Machine-learning estimates, not calculations

Task: estimate the ML-predicted r²SCAN+rVV10 result for I-42m V3S(110) grown on F-43m ScPdSb(110) (remark: this method failed a lab check: work of separation).
Answer: work of separation 2.17 J/m²

Q: What does ML-predicted r²SCAN+rVV10 give for P6_422 TaSi2(0001) grown on I-42m Cu2CdGeSe4(001) (remark: this method failed a lab check: work of separation)?
A: The work of separation is 1.5 J/m².

Task: estimate the ML-predicted r²SCAN+rVV10 result for In(101) on K-terminated KMgF3(001) (remark: this method failed a lab check: a work of adhesion's change between two substrates).
Answer: work of separation 0.27 J/m²

Task: estimate the ML-predicted r²SCAN+rVV10 result for P6_3/mmc Co(0001) grown on Pm-3m NbRh3(100).
Answer: work of separation 4.88 J/m²

Q: What does ML-predicted r²SCAN+rVV10 give for Pnma HfSi(110) grown on Pnma ZrPtGe(001)?
A: The work of separation is 2.85 J/m².

Task: estimate the ML-predicted r²SCAN+rVV10 result for Fm-3m VH2(111) grown on P6_3/mmc Co(10-11).
Answer: work of separation 3.62 J/m²

Task: estimate the ML-predicted r²SCAN+rVV10 result for P4/mcc TaTe4(100) grown on P6/mmm YSi2(11-20).
Answer: work of separation 0.65 J/m²

Task: estimate the ML-predicted r²SCAN+rVV10 result for P6/mmm YCu5(0001) grown on Fm-3m Au(111).
Answer: work of separation 3.34 J/m²